Estimated by a model fitted to DFT

With ML-predicted HSE, we obtain for Cu_{Al}–Cd_{Al} in α-aluminium oxide (space group R3̄c, rhombohedral) an association energy (positive = bound) for neutral defects of 0.51 eV.
With ML-r²SCAN, we obtain for Y migration by the interstitial mechanism in SiC (space group P63mc) (4H, charge +3) a migration barrier of 2.7 eV.
Calculations on W_{Ga}–Sn_{Ga} in β-gallia (space group C2/m, monoclinic) with ML-predicted HSE (remark: shallow levels aren't counted) yield a trap level E_t − E_v (4+/3+) of 1.47 eV.
With ML-HSE, we obtain for Ag on Si's site next to B on Si's site in alpha-quartz SiO2 (space group P3221) (remark: shallow levels aren't counted) a trap depth E_c − E_t (0/-) of 6.09 eV.
Calculations on Be on Hf's site next to interstitial Cr in HfO2 (space group Pca21) with ML-estimated HSE yield an association energy (positive = bound) for (Be_{Hf}–Crᵢ) (q = +2) formed from Be_{Hf} (q = -1) + Crᵢ (q = +3) of 3.43 eV.
Calculations on Sc on Al's site next to Ta on Al's site in wurtzite AlN (space group P63mc) with surrogate HSE (remark: shallow levels aren't counted) yield a trap level E_t − E_v (2+/+) of 3.38 eV.
Calculations on Naᵢ–Pd_{Si} in diamond cubic elemental silicon with ML-estimated HSE (remark: shallow levels aren't counted) yield a trap level E_t − E_v (0/-) of 0.94 eV.
With ML-estimated HSE, we obtain for Y_{Si}–Ca_{Si} in sinoite (disilicon dinitride oxide) an association energy (positive = bound) for neutral defects of 1.27 eV.